Approximate values from a learned model for materials that may not exist:

When the Li impurity in Co at T = 600 K is calculated with ML-DFT-r2SCAN, the ΔG_seg (bulk → GB) is -0.24 eV.
When the W impurity in Al at T = 800 K is calculated with ML-DFT-r2SCAN, the ΔG_seg (bulk → GB) is -0.35 eV.
We ran ML-DFT-r2SCAN on the C impurity in Al at T = 400 K and found that its ΔG_seg (bulk → GB) is -0.53 eV.
When the Tc impurity in Cu at T = 700 K is calculated with ML-DFT-r2SCAN, the ΔG_seg (bulk → GB) is -0.30 eV.